Machine-learning estimates, not calculations

Within ML-estimated r2SCAN+rVV10, TaB(010) (Cmcm) on Sr2Nb5O9(001) (P4/mmm) is found to have a separation work of 2.53 J/m2.
SiTe2(01-11) (P-3m1) on NbN(100) (Fm-3m) was studied in ML-estimated r2SCAN+rVV10, where its separation work equals 1.43 J/m2.
Ag(111) on TiO2-ended SrTiO3(001) (cubic perovskite structure) was studied in ML-estimated r2SCAN+rVV10 (remark: this method failed a lab check: a work of adhesion's change between two substrates), where its ideal work of separation (W_sep) equals 0.86 J/m2.
Within ML-estimated r2SCAN+rVV10, Fd-3m HfMo2(111) on Fm-3m K2Pt(111) (remark: this method failed a lab check: work of separation) is found to have a separation work of 2.17 J/m2.
Within ML-estimated r2SCAN+rVV10, TaNi2(110) (I4/mmm) on Ag5SbS4(010) (Cmc21) (remark: this method failed a lab check: work of separation) is found to have a separation work of 2.48 J/m2.
Ti2GaC(0001) (P63/mmc) on RuAl(110) (Pm-3m) was studied in ML-estimated r2SCAN+rVV10, where its separation work equals 5.19 J/m2.
CdSe(110) (F-43m) on SrNb2O6(010) (P21/c) was studied in ML-estimated r2SCAN+rVV10, where its separation work equals 0.53 J/m2.
TaN(100) (Fm-3m) on Mg(10-10) (P63/mmc) was studied in ML-estimated r2SCAN+rVV10, where its separation work equals 1.66 J/m2.
Within ML-estimated r2SCAN+rVV10, Mo(110) on a MoB2(01−12) substrate (remark: this method has passed no lab check, and failed one on pairs that react) is found to have an ideal work of separation (W_sep) of 4.4 J/m2.
Ni3Si(110) (Pm-3m) on IrSi(010) (Pnma) was studied in ML-estimated r2SCAN+rVV10, where its separation work equals 4.21 J/m2.
Within ML-estimated r2SCAN+rVV10, Be(0001) on a V2O5(001) substrate (remark: this method failed a lab check: a work of adhesion's change between two substrates) is found to have an ideal work of separation (W_sep) of 2.01 J/m2.
NbN(10-11) (P-6m2) on PtSn(10-11) (P63/mmc) was studied in ML-estimated r2SCAN+rVV10, where its separation work equals 3.14 J/m2.
Within ML-estimated r2SCAN+rVV10, Tc(10-10) (P63/mmc) on KYS2(10-14) (R-3m) (remark: this method failed a lab check: work of separation) is found to have a separation work of 1.73 J/m2.
Au(111) (Fm-3m) on MgGeP2(101) (I-42d) was studied in ML-estimated r2SCAN+rVV10 (remark: this method failed a lab check: work of separation), where its separation work equals 1.55 J/m2.
SmRh(100) (Pm-3m) on ScSe(100) (Fm-3m) was studied in ML-estimated r2SCAN+rVV10, where its separation work equals 2.2 J/m2.
Within ML-estimated r2SCAN+rVV10, Pm-3m ZrRu(100) on Im-3m W(110) is found to have a separation work of 5.4 J/m2.
Within ML-estimated r2SCAN+rVV10, Fm-3m ScB12(111) on P63/mmc WB2(0001) is found to have a separation work of 8.59 J/m2.
YCo5(10-10) (P6/mmm) on TmMg(100) (Pm-3m) was studied in ML-estimated r2SCAN+rVV10, where its separation work equals 3.77 J/m2.
Pnma Cr3C(001) on I4/m Ti5Se4(110) was studied in ML-estimated r2SCAN+rVV10, where its separation work equals 2.44 J/m2.
Within ML-estimated r2SCAN+rVV10, Os(0001) on a TaN-terminated Ta2N(10−11) substrate (remark: this method has passed no lab check, and failed one on pairs that react) is found to have an ideal work of separation (W_sep) of 3.81 J/m2.
Within ML-estimated r2SCAN+rVV10, Pd(111) on a Ta-terminated Ta2N(0001) substrate (remark: this method has passed no lab check, and failed one on pairs that react) is found to have an ideal work of separation (W_sep) of 5.62 J/m2.
Within ML-estimated r2SCAN+rVV10, P4/nmm PaAs2(001) on Pm-3m TaIr3(111) is found to have a separation work of 3.01 J/m2.
F-43m SiC(110) on Fddd Sc2Se3(001) was studied in ML-estimated r2SCAN+rVV10, where its separation work equals 0.96 J/m2.
Mo2GaC(0001) (P63/mmc) on LiZn(100) (Fd-3m) was studied in ML-estimated r2SCAN+rVV10, where its separation work equals 3.05 J/m2.